Surrogate-model predictions for real and hypothetical materials

Calculations on amorphous SrO-doped HfO₂ (17 mol% SrO) with ML-r2SCAN+rVV10 (remark: a learned potential made the glass) yield a ρ of 8.54 g/cc.
With ML-r2SCAN+rVV10, we obtain for a-ZnO-HfO₂-SiO₂-BaO (33 mol% HfO₂, 16 mol% SiO₂ and 11 mol% BaO, balance ZnO) (remark: a learned potential made the glass) a ρ of 6.40 g/cc.
Calculations on Co₃₂Fe₃₀B₂₇W₁₁ metallic glass with ML-DFT (r2SCAN) (remark: a learned potential made the glass) yield a ρ of 9.58 g/cc.
Calculations on a-SiO₂-BaO-TiO₂ (21 mol% BaO and 19 mol% TiO₂, balance SiO₂) with ML-r2SCAN+rVV10 (remark: a learned potential made the glass) yield a ρ of 3.33 g/cc.
With ML-r2SCAN+rVV10, we obtain for a-Ta₂O₅-TiO₂-HfO₂ (44.9 mol% Ta₂O₅ and 8.7 mol% HfO₂, balance TiO₂) (remark: a learned potential made the glass) a ρ of 6.74 g/cc.
Calculations on a-Se₆₃Ga₂₉As₈ with ML-r2SCAN+rVV10 (remark: a learned potential made the glass) yield a ρ of 4.61 g/cc.
Calculations on a-ZnO-Al₂O₃-GeO₂ (17 mol% Al₂O₃ and 10.5 mol% GeO₂, balance ZnO) with ML-r2SCAN+rVV10 (remark: a learned potential made the glass) yield a ρ of 4.62 g/cc.
Calculations on amorphous W40In7Te31P22 with ML-r2SCAN+rVV10 (remark: a learned potential made the glass) yield a ρ of 9.55 g/cc.
With ML-r2SCAN+rVV10, we obtain for SiAlHfON glass (24 at.% Si, 8.2 at.% Al, 7.1 at.% Hf, 33.4 at.% O and 27.3 at.% N) (remark: a learned potential made the glass) a ρ of 4.26 g/cc.
Calculations on amorphous Al38Ti36B26 oxide with ML-r2SCAN+rVV10 (remark: a learned potential made the glass) yield a ρ of 3.15 g/cc.
With ML-r2SCAN+rVV10, we obtain for a-Si₀.₇₂La₀.₁₆Ca₀.₁₂O₁.₂₆N₀.₃₆ (remark: a learned potential made the glass) a ρ of 3.39 g/cc.
Calculations on a-S₃₁Se₃₀Ge₂₀Ta₁₉ with ML-r2SCAN+rVV10 (remark: a learned potential made the glass) yield a ρ of 5.31 g/cc.
With ML-DFT (r2SCAN), we obtain for a-Fe₆₀B₂₆Si₁₄ (remark: a learned potential made the glass) a ρ of 6.67 g/cc.
With ML-DFT (r2SCAN), we obtain for amorphous Mg81Ca19 (remark: a learned potential made the glass) a ρ of 2.15 g/cc.
With ML-r2SCAN+rVV10, we obtain for a-Nb₄₇Se₂₈Ge₂₅ (remark: a learned potential made the glass) a ρ of 6.71 g/cc.
Calculations on a-SiO₂-HfO₂-P₂O₅ (47.9 mol% HfO₂ and 4.2 mol% P₂O₅, balance SiO₂) with ML-r2SCAN+rVV10 (remark: a learned potential made the glass) yield a ρ of 5.17 g/cc.
With ML-DFT (r2SCAN), we obtain for Ca₇₄La₁₃Ti₇Pd₆ metallic glass (remark: a learned potential made the glass) a ρ of 2.40 g/cc.
Calculations on a-ZnO-SnO₂-Ga₂O₃-HfO₂ (25.7 mol% SnO₂, 22.3 mol% HfO₂ and 11.7 mol% Ga₂O₃, balance ZnO) with ML-r2SCAN+rVV10 (remark: a learned potential made the glass) yield a ρ of 6.73 g/cc.
With ML-r2SCAN+rVV10, we obtain for a-As₃₅Sb₃₄S₃₁ (remark: a learned potential made the glass) a ρ of 4.68 g/cc.
With ML-r2SCAN+rVV10, we obtain for amorphous N69Si31 oxynitride with 24% N (remark: a learned potential made the glass) a ρ of 2.98 g/cc.
Calculations on a-PbO-BaO-GeO₂ (38 mol% BaO and 8 mol% GeO₂, balance PbO) with ML-r2SCAN+rVV10 (remark: a learned potential made the glass) yield a ρ of 6.84 g/cc.
With ML-r2SCAN+rVV10, we obtain for a-TiO₂-ZrO₂-HfO₂ (39 mol% ZrO₂ and 20 mol% HfO₂, balance TiO₂) (remark: a learned potential made the glass) a ρ of 5.75 g/cc.
Calculations on amorphous N65Si20Al15 oxide with ML-r2SCAN+rVV10 (remark: a learned potential made the glass) yield a ρ of 3.00 g/cc.
With ML-r2SCAN+rVV10, we obtain for a-In₂O₃-SiO₂-GeO₂ (29.9 mol% In₂O₃ and 26 mol% GeO₂, balance SiO₂) (remark: a learned potential made the glass) a ρ of 4.76 g/cc.